Surrogate-model predictions

α-Al2O3 [R-3c], one Ga atom in place of a host Al atom directly beside Fe substituting for Al / surrogate HSE06 (remark: shallow levels aren't counted) / +2/+1 level below the conduction band minimum 7.6 eV